Approximate values: calculated results with some random noise added.

Density functional theory with approximate DFT-r2SCAN puts the solute segregation energy ΔE_seg referenced to a bulk-like site in Si for C in place of Ge or Si at the interface of Si0.75Ge0.25 on Si(001) (1.69×10¹⁴ per cm²) (remark: the alloy is an ordered stand-in) at about -0.04 eV.
[approximate DFT-r2SCAN] The maximum saddle-point energy of jumps in which the solute moves for diffusion of gallium-site zirconium via gallium vacancies in cubic GaSb (F-43m, #216, zinc-blende, doubly negative) is 1.04 eV.
The pair binding energy (energy released on pairing) for neutral defects for the hydrogen-tellurium pair (H_i–Te_P) in zinc blende GaP (F-43m, #216), according to approximate DFT-HSE06, is 1.9 eV.
As for interstitial zinc diffusion in orthorhombic YF3 (Pnma, #62, orthorhombic, net charge 0), the migration barrier along [0 1 0] with approximate DFT-r2SCAN comes out at about 0.47 eV.
The predicted free energy change per solute atom on segregation from the bulk to grain boundaries for the Ir(Mn) alloy at 850 K, using approximate DFT-r2SCAN, is about 0.08 eV.
The table lists the approximate DFT-r2SCAN E_seg at the most stable site for the Pt(F) alloy at 600 K as -0.53 eV.
The upper bound for the barrier height of long-range 3-D migration obtained with approximate DFT-r2SCAN for interstitial aluminum diffusion in hexagonal SiC (P63mc, #186, 4H, triply positive) is about 3.31 eV.
[approximate DFT-HSE06] The (1+/1−) defect level below the bottom of the conduction band for the germanium-aluminum pair (Ge_Y–Al_Y) in cubic Y2O3 (Ia-3, #206) is 2.13 eV.
